Predictions of a model fitted to DFT (not first-principles results):

ML-r2SCAN+U and HSE06 gives RbVOF<sub>3</sub> (space group Pbam, no. 55) an electronic polarizability volume of 7.1 Å³ per formula unit.
ML-HSE06 predicts that KSrPO<sub>4</sub> (space group Pnma, no. 62) has an electronic polarizability volume of 8.3 Å³ per formula unit.